Machine-learning estimates, not calculations

{"formula": "cubic GaAs", "case": "cobalt–phosphorus defect pair (Co_i–P_Ga)", "xc": "ML-estimated HSE06", "remark": "shallow levels aren't counted", "(3+/+) transition level above the valence band [eV]": 0.24}
{"formula": "monoclinic ZrO2", "sg": "P21/c", "case": "N on O's site next to W on Zr's site", "xc": "estimated HSE06", "remark": "shallow levels aren't counted", "(−/2−) double acceptor level above the valence band [eV]": 5.07}
{"formula": "HfO2", "sg": "#29", "case": "niobium–lutetium defect pair (Nb_Hf–Lu_Hf)", "xc": "estimated HSE06", "remark": "shallow levels aren't counted", "(−/2−) double acceptor level above the valence band [eV]": 4.7}
{"formula": "beta-Si3N4", "sg": "#176", "case": "carbon–boron defect pair (C_N–B_Si)", "xc": "ML-estimated HSE06", "remark": "shallow levels aren't counted", "(+/0) donor level above the valence band [eV]": 0.72}
{"formula": "cubic diamond (C)", "case": "chlorine–phosphorus defect pair (Cl_i–P_C)", "xc": "ML-HSE06", "remark": "shallow levels aren't counted", "(+/0) donor level above the valence band [eV]": 2.95}
{"formula": "rock-salt MgO", "case": "sulfur–carbon defect pair (S_O–C_O)", "xc": "surrogate HSE06", "remark": "shallow levels aren't counted", "(2+/+) double donor level above the valence band [eV]": 2.42}
{"formula": "wurtzite AlN", "sg": "P63mc", "case": "vacancy of Al next to a vacancy of Al", "xc": "ML-HSE06", "remark": "shallow levels aren't counted", "(4−/5−) transition level above the valence band [eV]": 3.67}
{"formula": "diamond cubic Si", "sg": "Fd-3m", "case": "Ag on Si's site next to interstitial K", "xc": "ML-HSE06", "remark": "shallow levels aren't counted", "(0/−) acceptor level above the valence band [eV]": 0.81}
{"formula": "bixbyite In2O3", "sg": "#206", "case": "lanthanum–calcium defect pair (La_In–Ca_In)", "xc": "ML-HSE06", "remark": "shallow levels aren't counted", "(+/0) donor level above the valence band [eV]": 0.5}
{"formula": "β-Ga2O3", "sg": "C2/m", "case": "Mg on Ga's site next to interstitial K", "xc": "ML-estimated HSE06", "remark": "shallow levels aren't counted", "(+/0) donor level above the valence band [eV]": 0.46}
{"formula": "zinc-blende GaSb", "sg": "F-43m", "case": "Ga on Sb's site next to interstitial C", "xc": "ML-HSE06", "remark": "shallow levels aren't counted", "(0/2−) transition level above the valence band [eV]": 0.63}
{"formula": "ordered Hf0.5Zr0.5O2", "sg": "#7", "case": "silicon–beryllium defect pair (Si_Hf–Be_Zr), chemically ordered alloy", "xc": "estimated HSE06", "remark": "shallow levels aren't counted", "(+/0) donor level above the valence band [eV]": 1.08}
{"formula": "sinoite (Si2N2O)", "case": "zinc–tellurium defect pair (Zn_Si–Te_O)", "xc": "estimated HSE06", "remark": "shallow levels aren't counted", "(3+/2+) triple donor level above the valence band [eV]": 0.32}
{"formula": "corundum (Al2O3)", "case": "lithium–iron defect pair (Li_Al–Fe_Al)", "xc": "estimated HSE06", "remark": "shallow levels aren't counted", "(0/−) acceptor level above the valence band [eV]": 1.5}
{"formula": "wurtzite GaN", "sg": "#186", "case": "oxygen–carbon defect pair (O_i–C_N)", "xc": "surrogate HSE06", "remark": "shallow levels aren't counted", "(+/0) donor level above the valence band [eV]": 1.05}
{"formula": "cubic Sc2O3", "sg": "#206", "case": "copper–magnesium defect pair (Cu_i–Mg_Sc)", "xc": "ML-predicted HSE06", "remark": "shallow levels aren't counted", "(0/2−) transition level above the valence band [eV]": 5.3}
{"formula": "InGaZnO4", "sg": "#10", "case": "selenium–hafnium defect pair (Se_O–Hf_In), chemically ordered alloy", "xc": "ML-HSE06", "remark": "shallow levels aren't counted", "(3+/+) transition level above the valence band [eV]": 0.61}
{"formula": "2H-MoS2", "case": "tellurium–rhenium defect pair (Te_S–Re_Mo)", "xc": "estimated HSE06", "remark": "shallow levels aren't counted", "(+/0) donor level above the valence band [eV]": 0.99}
{"formula": "4H-SiC", "sg": "#186", "case": "complex formed by a hydrogen interstitial and a substitutional vanadium impurity at the carbon site", "xc": "ML-predicted HSE06", "remark": "shallow levels aren't counted", "(2+/0) transition level above the valence band [eV]": 1.22}
{"formula": "h-BN", "case": "oxygen–iron defect pair (O_N–Fe_B)", "xc": "ML-estimated HSE06", "remark": "shallow levels aren't counted", "(+/0) donor level above the valence band [eV]": 1.57}
{"formula": "alpha-quartz SiO2", "sg": "P3221", "case": "Li on Si's site next to P on Si's site", "xc": "surrogate HSE06", "remark": "shallow levels aren't counted", "(2+/+) double donor level above the valence band [eV]": 0.38}
{"formula": "wurtzite ZnO", "sg": "P63mc", "case": "N on O's site next to Nb on Zn's site", "xc": "estimated HSE06", "remark": "shallow levels aren't counted", "(2+/+) double donor level above the valence band [eV]": 2.13}
{"formula": "rhombohedral LaAlO3", "case": "zinc–carbon defect pair (Zn_Al–C_O)", "xc": "ML-HSE06", "remark": "shallow levels aren't counted", "(+/−) transition level above the valence band [eV]": 2.95}
{"formula": "cubic Y2O3", "sg": "Ia-3", "case": "B on Y's site next to Nb on Y's site", "xc": "ML-HSE06", "remark": "shallow levels aren't counted", "(3+/2+) triple donor level above the valence band [eV]": 0.46}
{"formula": "hexagonal La2O3", "sg": "P-3m1", "case": "F on O's site next to Zn on La's site", "xc": "surrogate HSE06", "remark": "shallow levels aren't counted", "(+/0) donor level above the valence band [eV]": 0.76}
{"formula": "α-quartz GeO2", "sg": "#152", "case": "lithium–lanthanum defect pair (Li_Ge–La_Ge)", "xc": "ML-estimated HSE06", "remark": "shallow levels aren't counted", "(+/0) donor level above the valence band [eV]": 1.47}
{"formula": "2H-WSe2", "case": "sulfur–beryllium defect pair (S_Se–Be_W)", "xc": "ML-HSE06", "remark": "shallow levels aren't counted", "(−/2−) double acceptor level above the valence band [eV]": 0.67}
{"formula": "ZrSiO4", "sg": "#141", "case": "hydrogen–selenium defect pair (H_i–Se_O)", "xc": "surrogate HSE06", "remark": "shallow levels aren't counted", "(2+/+) double donor level above the valence band [eV]": 1.01}
{"formula": "diamond-cubic Ge", "sg": "#227", "case": "beryllium–indium defect pair (Be_i–In_Ge)", "xc": "ML-predicted HSE06", "remark": "shallow levels aren't counted", "(+/−) transition level above the valence band [eV]": 0.69}
{"formula": "zincblende zinc monoselenide", "sg": "F-43m, no. 216", "case": "complex formed by boron replacing zinc and titanium replacing zinc", "xc": "ML-HSE06", "remark": "shallow levels aren't counted", "(3+/2+) triple donor level above the valence band [eV]": 0.63}
{"formula": "HfSiO4", "sg": "I41/amd", "case": "O on Hf's site next to Sn on Si's site", "xc": "surrogate HSE06", "remark": "shallow levels aren't counted", "(0/−) acceptor level above the valence band [eV]": 3.34}
{"formula": "zinc-blende InP", "sg": "#216", "case": "lanthanum–fluorine defect pair (La_In–F_P)", "xc": "estimated HSE06", "remark": "shallow levels aren't counted", "(+/0) donor level above the valence band [eV]": 0.9}